Surrogate-model predictions

- BaAg5(11-21) (P6/mmm)/ZnS(110) (F-43m) interface: ML-predicted r2SCAN+rVV10 (remark: this method failed a lab check: work of separation) work of separation per unit area 0.9 J/m^2
- WSi2(110) (I4/mmm)/ScPd3(110) (Pm-3m) interface: ML-predicted r2SCAN+rVV10 work of separation per unit area 3.9 J/m^2